Predictions of a model fitted to DFT (not calculations):

With ML-r2SCAN, we obtain for the CaIr₂As₂(107) surface in I4/mmm, #139 a meta-GGA (r2SCAN) adsorption energy for *H of -0.4 eV.
With ML-RPBE, we obtain for the AcMgSb₂(100) surface in Pbcm, #57 an E_ads(H) from RPBE of 0.0 eV.
With an ML model of the study of adsorption in HSE06 (starting from r²SCAN's structures), we obtain for the Gd₆In₈IrRh₃(001) surface in Pmm2, #25 an adsorption energy E_ads of HCOO calculated with the HSE06 hybrid functional of -3.0 eV.
With ML-r2SCAN, we obtain for the Ga₃Te₂(112̄0) surface in P6₃/mmc, #194 a meta-GGA (r2SCAN) adsorption energy for *Cl of -1.0 eV.
Calculations on the Bi₂AlSe₄(0001) surface in R3̄m, #166 with ML-r2SCAN yield an E_ads of CH₃ (r2SCAN) of 1.3 eV.
Calculations on the Co₂IrSn(100) surface in P4/mmm, #123 with an ML model of the study of adsorption in HSE06 (starting from r²SCAN's structures) yield a hybrid-DFT (HSE06) adsorption energy for *H of -0.7 eV.
Calculations on the Co₂ZnGa₃(0001) surface in R3̄m, #166 with an ML model of the study of adsorption in HSE06+D4 (starting from r²SCAN's structures) yield a NH₃ adsorption energy (HSE06+D4) of -0.9 eV.
With ML-RPBE, we obtain for the Sr₄V₂O₉(001) surface in P1̄, #2 an E_ads(O) from RPBE of 2.6 eV.